Estimates for ideal, clean interfaces

P6/mmm MgB$_2$(10$\bar{1}$0)/R$\bar{3}$m Y$_2$C(0001) interface | surrogate r2SCAN+rVV10 | work of separation 3.73 J/m²
P6/mmm MgB$_2$(0001)/Fm$\bar{3}$m ZrB$_{12}$(111) interface | surrogate r2SCAN+rVV10 | work of separation 5.39 J/m²
Fm$\bar{3}$m ScAs(100)/Pbam Y$_4$C$_5$(010) interface | surrogate r2SCAN+rVV10 | work of separation 1.51 J/m²
P4/mmm NbRu(111)/I4/mmm Gd$_2$BiO$_2$(103) interface | surrogate r2SCAN+rVV10 | work of separation 2.6 J/m²
I4/mmm NbGa$_3$(101)/Cmce LaOS(110) interface | surrogate r2SCAN+rVV10 (remark: this method failed a lab check: work of separation) | work of separation 1.76 J/m²
Pm$\bar{3}$m TbMg(100)/I4/mcm W$_2$B(101) interface | surrogate r2SCAN+rVV10 | work of separation 3.83 J/m²
I4/m Nb$_5$Te$_4$(110)/Fm$\bar{3}$m Xe(111) interface | surrogate r2SCAN+rVV10 (remark: this method failed a lab check: work of separation) | work of separation 0.19 J/m²
Pm$\bar{3}$m MgAu(111)/P4/nmm PaAs$_2$(001) interface | surrogate r2SCAN+rVV10 | work of separation 1.43 J/m²
Im-3m Fe(110) on R-3 CaSnO3(01-12) | surrogate r2SCAN+rVV10 (remark: this method failed a lab check: work of separation) | work of separation 1.83 J/m²
R-3m Sb2Te3(0001) on R-3m YOF(0001) | surrogate r2SCAN+rVV10 | work of separation 0.24 J/m²
I4/mcm Hf$_2$Si(101)/R$\bar{3}$m NiBr$_2$(0001) interface | surrogate r2SCAN+rVV10 (remark: this method failed a lab check: work of separation) | work of separation 0.59 J/m²
P$\bar{6}$m2 NbN(10$\bar{1}$1)/R$\bar{3}$m MoB$_2$(10$\bar{1}$4) interface | surrogate r2SCAN+rVV10 | work of separation 4.29 J/m²